{"compound": "fresnoite-type Ba₂TiGe₂O₈", "space_group": "P4bm", "system": "V_Ba defect, defect formation energy minimized over growth conditions", "method": "ML-r2SCAN with HSE06 band edges", "remark": "further charges may be stable", "formation energy with Fermi level in mid gap [eV]": 1.9}
{"compound": "BaTe(100) grown on RbYS₂(10-14)", "method": "ML-r2SCAN+rVV10 with HSE06 band edges", "valence offset (film less substrate) [eV]": 1.0}